Estimated by a model fitted to DFT

| Compound | Theory | Remark | Work of separation [J/m²] |
|---|---|---|---|
| cubic YRh2(111)/cubic Ra(110) | ML-predicted r2SCAN+rVV10 | - | 1.7 |
| F-43m NbRuSb(110) on Pnma ThSe2(101) | ML-predicted r2SCAN+rVV10 | - | 1.3 |
| orthorhombic IrSi(101)/cubic ZrN(100) | ML-predicted r2SCAN+rVV10 | - | 2.5 |
| cubic TiC(100)/orthorhombic HfGe2(001) | ML-predicted r2SCAN+rVV10 | - | 2.3 |
| Al3Sc(111) on Pd2Si(11−21) (Fe2P structure) | ML-predicted r2SCAN+rVV10 | this method has passed no lab check, and failed one on pairs that react | 2.8 |
| cubic LaPb3(110)/trigonal ZrTe2(0001) | ML-predicted r2SCAN+rVV10 | - | 0.8 |
| Cmcm La3TaO7(100) on Fd-3m Si(100) | ML-predicted r2SCAN+rVV10 | - | 1.3 |
| hexagonal Ti2AlC(0001)/TiO2(101) [P42/mnm] | ML-predicted r2SCAN+rVV10 | this method failed a lab check: work of separation | 3.7 |
| orthorhombic Ti3B4(001)/orthorhombic RuSb2(110) | ML-predicted r2SCAN+rVV10 | this method failed a lab check: work of separation | 2.5 |
| cubic NiAl(110)/cubic DyH2(111) | ML-predicted r2SCAN+rVV10 | - | 1.9 |
| W(111) [Pm-3n]/cubic Nb3Ge(111) | ML-predicted r2SCAN+rVV10 | - | 6.1 |
| cubic BeTe(100)/orthorhombic LaScO3(100) | ML-predicted r2SCAN+rVV10 | - | 1.6 |
| Fm-3m HfO2(111) on P63/mmc CaIn2P2(0001) | ML-predicted r2SCAN+rVV10 | - | 0.9 |
| cubic Rh2P(111)/cubic ScPt3(111) | ML-predicted r2SCAN+rVV10 | - | 3 |
| Fd-3m LaNi2(100) on Fm-3m Yb(100) | ML-predicted r2SCAN+rVV10 | - | 2.2 |
| I4/m Ti5Se4(100) on P21/m V2O5(001) | ML-predicted r2SCAN+rVV10 | this method failed a lab check: work of separation | 1.7 |
| tetragonal Ti5Te4(110)/hexagonal Dy(10-10) | ML-predicted r2SCAN+rVV10 | - | 1.6 |
| cubic Au(111)/orthorhombic Bi2Al4O9(010) | ML-predicted r2SCAN+rVV10 | this method failed a lab check: work of separation | 0.4 |